Learned estimates of DFT results for known or invented materials (not first-principles results)

AlAs3O12Sc2 (010) (Imma, No. 74) / ML-r2SCAN / E_vac − E_VBM 8.1 eV